Estimated by a model fitted to DFT

Ge on the Si sublattice in the first coordination shell of Y at a site normally held by Si in α-quartz SiO2 [P3221] was studied in ML-HSE06, where its binding energy of the 0 complex equals 0.16 eV.

Within ML-predicted HSE06, a nearest-neighbor pair of a vacant carbon site and germanium at a carbon site in diamond (C) is found to have a binding energy of the pair in charge state -1 of 6.71 eV.

The Zn-on-Hf substitution paired with one Nb atom in place of a host Hf atom at nearest-neighbour distance in hafnon, HfSiO4 was studied in ML-HSE06, where its binding energy (positive if they attract) (Fermi level at the conduction band's bottom) equals -0.95 eV.

Within ML-estimated HSE06, a Na interstitial beside interstitial H in diamond-cubic Ge [Fd-3m] is found to have a complex binding energy with E_F at mid-gap of 0.7 eV.

Sn substituting for Ti paired with a Sn_Ti substitution in rutile TiO2 was studied in ML-estimated HSE06, where its binding energy of the complex formed via Sn_Ti(0) + Sn_Ti(0) → Sn_Ti–Sn_Ti(0) equals -0.14 eV.

Within surrogate HSE06, substitutional P on the C site and the C monovacancy side by side in 4H-SiC is found to have a binding energy evaluated at the conduction band's bottom of 1.9 eV.

The Na_i defect immediately neighbouring the Te_O substitutional defect in monoclinic HfO2 [P21/c] was studied in ML-HSE06, where its E_B (neutral) equals 0.48 eV.

Mg substituting for In immediately neighbouring the F_i defect in zinc-blende InP [F-43m] was studied in ML-estimated HSE06, where its binding energy in the neutral charge state equals 1.22 eV.